Estimates for ideal, clean interfaces

Within ML-estimated r²SCAN+rVV10, a film of 1T-PtTe2(0001) on trigonal CaO2H2(0001) (remark: this method failed a lab check: work of separation) is found to have an interfacial work of separation of 0.25 J m-2.

Within ML-estimated r²SCAN+rVV10, a film of orthorhombic Ag2GeS3(110) on cubic CdTe(100) is found to have an interfacial work of separation of 0.67 J m-2.

Within ML-estimated r²SCAN+rVV10, Fd-3m NdPt2(111) on Fddd RuGa2(001) (remark: this method failed a lab check: work of separation) is found to have an interfacial work of separation of 3.16 J m-2.

Within ML-estimated r²SCAN+rVV10, I41/amd Mo2N(001) on Fm-3m PbTe(100) (remark: this method failed a lab check: work of separation) is found to have an interfacial work of separation of 1.25 J m-2.